Machine-learning estimates, not calculations

1. TiAl (101)/MgF2 (101): ML-estimated r2SCAN+rVV10 (remark: this method failed a lab check: a work of adhesion's change between two substrates) work of separation 0.64 J/m²
2. P-6m2 WC (11-20)/R-3 ZnSnF6 (01-12) interface: ML-estimated r2SCAN+rVV10 (remark: this method failed a lab check: work of separation) work of separation 1.33 J/m²
3. Pm-3m CsPbF3(110) on P63/mmc YSF(0001): ML-estimated r2SCAN+rVV10 work of separation 0.83 J/m²
4. P6222 NbSi2 (10-10)/P63/mmc Ru (10-10) interface: ML-estimated r2SCAN+rVV10 work of separation 4.78 J/m²